Task: estimate the ML-r2SCAN+rVV10 with HSE06 band edges result for monoclinic arsenic telluride (100) covered by tetragonal molybdenum disilicide (101) (remark: this method failed a lab check).
Answer: p-type barrier height 0.4 eV